Values estimated by a neural network for known or invented materials

| Compound | Space group | Method | Absorption of a small sphere in water (400 to 700 nm) [μm²/μm³] |
|---|---|---|---|
| ZrIrV | P-62c | ML-r2SCAN meta-GGA | 10.5 |
| MgRhIn₄ | Cmcm | ML-r2SCAN meta-GGA | 12.4 |
| ScZrLaAg | F-43m | ML-r2SCAN meta-GGA | 18.5 |
| Eu6TaInRe2O14 | R-3m | ML-r2SCAN meta-GGA | 5.86 |
| Mg₄MnZr₂ | R-3m | ML-r2SCAN meta-GGA | 14.6 |
| MgTa₂Ru₅B₂ | P4/mbm | ML-r2SCAN meta-GGA | 8.22 |
| CaPdIn3 | C2/m | ML-r2SCAN meta-GGA | 15.8 |
| Sr₄Mg₄PtAu₃ | P-3m1 | ML-r2SCAN meta-GGA | 34.5 |